| compound | symmetry | theory | result |
|---|---|---|---|
| SrAu$_2$ | P6$_3$mc | ML-r2SCAN meta-GGA | reflectance (633 nm) 43 % |
| MgZnAl$_2$ | Pc | ML-r2SCAN meta-GGA | resistivity times mean free path along worst axis 10 ×10⁻¹⁶ Ω m² |